S22Sb13Se54Si11 glass / ML-r2SCAN meta-GGA (remark: a learned potential made the glass) / static dielectric constant 10.5
SrCaZnF6 [P-31c] / ML-r2SCAN meta-GGA / static dielectric constant 7.2
MnHg3As3Pt3 [Im-3] / ML-GGA-PBEsol / bulk elastic modulus 116 GPa
junction between β-Al1.25In0.25Ga0.5O3 and β-Al1.25In0.5Ga0.25O3, coherently strained to (−201)-oriented β-AlIn0.25Ga0.75O3 / an ML model of a dielectric-dependent hybrid + spin-orbit coupling (remark: this method failed a lab check) / electron barrier from β-Al1.25In0.25Ga0.5O3 into β-Al1.25In0.5Ga0.25O3 -0.14 eV